TeAs<sub>7</sub>(101) (Pnnm, #58) by ML-r²SCAN+rVV10 => work function 4.69 eV
Sr<sub>3</sub>FeCu<sub>2</sub>Pt<sub>4</sub>(110) (Pm-3m, #221) by ML-r2SCAN meta-GGA => work function 2.92 eV